At the ML-DFT-r2SCAN level, Nb3Ni4Ir2Ru2Pt2 in R-3m, #166 shows a speed of longitudinal sound waves of 5.54 km s⁻¹.
According to ML-DFT-r2SCAN, Mg4AuGa2 in P4/nmm, #129 has a speed of longitudinal sound waves of 4.29 km s⁻¹.
At the ML-DFT-r2SCAN level, Sc4Ir8GaAl2Sn in P4/mmm shows a speed of longitudinal sound waves of 5.08 km s⁻¹.
At the ML-DFT-r2SCAN level, K2V4O10(SeO3) in P1, #1 shows a speed of longitudinal sound waves of 4.32 km s⁻¹.
At the ML-DFT-r2SCAN level, ScPdTl in P-62m shows a speed of longitudinal sound waves of 3.83 km s⁻¹.
At the ML-DFT-r2SCAN level, Ca4SiP4 in P42/nmc shows a speed of longitudinal sound waves of 6.67 km s⁻¹.
According to ML-DFT-r2SCAN, Mg3Au2Cd in I-4m2 has a speed of longitudinal sound waves of 3.61 km s⁻¹.
According to ML-r²SCAN+U, LaGaRuO6 in P312 has a speed of longitudinal sound waves of 5.94 km s⁻¹.
At the ML-DFT-r2SCAN level, TaTiNb3Al4WO21 in P2, #3 shows a speed of longitudinal sound waves of 7.98 km s⁻¹.
According to ML-DFT-r2SCAN, Sr5Al in Cmmm has a speed of longitudinal sound waves of 3.19 km s⁻¹.
At the ML-DFT-r2SCAN level, Fe3Pt4Ge in Cmmm, #65 shows a speed of longitudinal sound waves of 4.52 km s⁻¹.
According to ML-DFT-r2SCAN, PdMgO3 in R-3, #148 has a speed of longitudinal sound waves of 7.13 km s⁻¹.
At the ML-r²SCAN+rVV10 level, Sc6As5Te in C2/m shows a speed of longitudinal sound waves of 5.77 km s⁻¹.
At the ML-DFT-r2SCAN level, Ni3Ga2Al in Amm2 shows a speed of longitudinal sound waves of 5.83 km s⁻¹.
At the ML-DFT-r2SCAN level, Cl2RhIr3Au4 in P-4m2, #115 shows a speed of longitudinal sound waves of 3.25 km s⁻¹.
According to ML-DFT-r2SCAN, Sr2HfPt4Ga3 in P-4m2, #115 has a speed of longitudinal sound waves of 3.58 km s⁻¹.